Estimates, from a fitted model

For each compound: ML-estimated band gap [electron-volts]; ML-estimated formation enthalpy per atom [eV/atom]; ML-estimated θ_D [K]; ML-estimated high-frequency permittivity; ML-estimated hardness H [GPa]
Ba2ScPO6 | 5.08 -3.4 537 3.86 11.6
Cs2MnH9 | 3.37 -0.12 191 2.85 1.46
Rb0.1K0.9Br | 7.04 -2.0 164 2.33 0.083
HfInO4 | 4.41 -2.9 444 4.19 10.9
EuEr0.2Sc0.8FeS3 | 1.00 -1.8 296 7.9 2.74
Tl0.8In0.66Sn0.34Se2 | 1.61 -0.52 150 7.9 1.08
Dy3InS6 (Cmc2_1) | 2.34 -1.9 273 6.4 3.52
BaCdGeS4 | 3.31 -1.2 227 4.91 2.21
Ga0.9In0.1P | 2.24 -0.50 420 9.1 8.1
Zr3SeO9 | 4.46 -2.9 485 4.13 8.7
AsIn3Se3 | 1.25 -0.57 185 7.6 2.40
Ag1.95Li0.05BiI5 | 1.76 -0.38 109 6.9 0.66
LuNb2YO8 | 4.65 -3.4 432 4.56 5.7
Ga0.16NY0.84 | 2.14 -1.7 503 7.0 14.0
AlAs0.15Sb0.85 | 1.59 -0.31 305 9.8 4.18
ordered Cs0.5Rb0.5FeS4 | 1.51 -0.74 199 4.93 1.66
NaBi(MoO4)2 | 2.95 -1.9 302 4.92 3.53
Cs2CoP4O12 | 4.01 -2.4 335 2.49 4.99
S3Se7Tl2Zn9 | 2.31 -0.8 241 6.2 1.64
CoI0.5Br1.5O6 | 3.38 -0.34 251 3.73 2.62
cesium magnesium bromide | 6.54 -2.0 137 2.92 0.60
TiO1.8Se0.2 | 1.52 -3.0 552 6.9 7.2
H6I3C8OBr | 2.41 -0.02 158 3.39 1.51
AlZnPS | 2.86 -0.9 413 6.3 5.2